Estimates from a network trained on simulations for known or invented materials (not first-principles results).

* CaSe [Fm-3m]: ML-r2SCAN α_V/3 at 300 K 13.5 ×10⁻⁶ K⁻¹
* MoC [P-6m2]: ML-r2SCAN α_V/3 at 300 K 4.0 ×10⁻⁶ K⁻¹
* LaY2 [#71]: ML-r²SCAN, quasi-harmonic to first order direction-averaged linear expansion coefficient α_L(300 K) computed with the r2SCAN functional 10.4 ×10⁻⁶ K⁻¹
* Pb5Ti6SnO18 [#25]: ML-r2SCAN α_V/3 at 300 K 7.3 ×10⁻⁶ K⁻¹
* SrY2Hg3 [#13]: ML-r²SCAN, quasi-harmonic to first order direction-averaged linear expansion coefficient α_L(300 K) computed with the r2SCAN functional 16.5 ×10⁻⁶ K⁻¹
* YAsO3 [#14]: ML-r2SCAN α_V/3 at 300 K 8.6 ×10⁻⁶ K⁻¹
* NaAlTe2 [#140]: ML-r²SCAN, quasi-harmonic to first order direction-averaged linear expansion coefficient α_L(300 K) computed with the r2SCAN functional 30.8 ×10⁻⁶ K⁻¹
* Mn12NiAu3 [#115]: ML-r2SCAN α_V/3 at 300 K 14.5 ×10⁻⁶ K⁻¹